Neural-network predictions (not calculations)

| compound | space group | functional | reflectance (550 nm) [%] |
|---|---|---|---|
| Co₁₈Ni₃Pt₁₂Sb₂Ta | R3m, no. 160 | ML-r2SCAN | 61 |
| Sn₄Zr | P2/c, no. 13 | ML-r2SCAN | 65 |